GeSb4Te7 (P-3m1), Ge migration by the vacancy mechanism, charge: 2, path: the easiest | ML-r2SCAN+rVV10 on a learned potential's paths | barrier height for migration 1.7 eV
BeHfN2 (P3m1), N migration by the vacancy mechanism, charge: -3, path: the easiest | ML-r2SCAN on a learned potential's paths | barrier height for migration 1.8 eV
GdZnSi3 (Cmmm, no. 65), migration of the Si vacancy, path: the easiest | ML-r2SCAN on a learned potential's paths | barrier height for migration 0.5 eV
NaBC4N4 (Fd-3m), N migration by the interstitial mechanism, path: the easiest | ML-HSE06 on a learned potential's paths | barrier height for migration 0.5 eV
dibismuth triselenide (Bi2Se3) (C2/m, no. 12), migration of the Se vacancy, ion charge: -2, path: the easiest | ML-r2SCAN+rVV10 on a learned potential's paths | barrier height for migration 1.0 eV
Ni2ZrTiO6 (Fm-3m, no. 225), Ni_i migration, ion charge: 2, path: the easiest | ML-HSE06 on a learned potential's paths | barrier height for migration 1.7 eV
La5Ir2O12 (I41/acd, no. 142), migration of the O vacancy, ion charge: 2, path: the easiest | ML-HSE06 on a learned potential's paths | barrier height for migration 1.0 eV
Ga3MgTe4 (Pm-3m, no. 221), migration of the Te vacancy, ion charge: -2, path: the easiest | ML-r2SCAN+rVV10 on a learned potential's paths | barrier height for migration 1.1 eV